Neural-network predictions for real and hypothetical materials (not first-principles results):

We ran ML-r2SCAN+rVV10 on Bi(0001) on Pt2Si(112) (ThH2 structure) (remark: this method failed a lab check) and found that its interfacial cleavage energy is 1.22 J/m^2. We ran ML-r2SCAN+rVV10 on Ni (001) on Ti-terminated Ti2AlC (0001) (211 MAX structure) (remark: this method failed a lab check) and found that its interfacial cleavage energy is 5.63 J/m^2. When Pd(111) on ZrSi(111) (FeB structure) is calculated with ML-r2SCAN+rVV10 (remark: this method failed a lab check), the interfacial cleavage energy is 4.33 J/m^2. When In (101) on IrO2 (110) (rutile structure) is calculated with ML-r2SCAN+rVV10 (remark: this method failed a lab check), the interfacial cleavage energy is 2.40 J/m^2. We ran ML-r2SCAN+rVV10 on K (110) on LiF (001) (rock salt structure) (remark: this method failed a lab check) and found that its interfacial cleavage energy is 0.19 J/m^2. When Ta (110) on LiCl (110) (rock salt structure) is calculated with ML-r2SCAN+rVV10 (remark: this method failed a lab check), the interfacial cleavage energy is 0.73 J/m^2. When Al (001) on LaGaO3 (100) (orthorhombic perovskite structure) is calculated with ML-r2SCAN+rVV10 (remark: this method failed a lab check), the interfacial cleavage energy is 1.60 J/m^2. We ran ML-r2SCAN+rVV10 on Pd(001) on W-ended W2B(001) (CuAl2 structure) (remark: this method failed a lab check) and found that its interfacial cleavage energy is 5.57 J/m^2.